Estimates, from a fitted model

Columns: ML-estimated band gap [electronvolts]; ML-estimated formation enthalpy [eV/atom]; ML-estimated polycrystalline bulk modulus [gigapascals]
Br2Cs2CuO = 1.87, -1.5, 16.6
SF = 4.45, -1.0, 6.7
Cs2SnCl5.43Br0.57 = 4.17, -1.8, 10.7
Ba2GeSb4O10 = 3.26, -2.0, 44.5
Ga3CuTe1.25Se3.75 = 1.53, -0.62, 52
InCeS3 = 1.23, -1.6, 70
Al2Mn2O7 = 2.23, -2.5, 194
KPd0.9Ti0.1PO4 = 1.99, -2.1, 39.0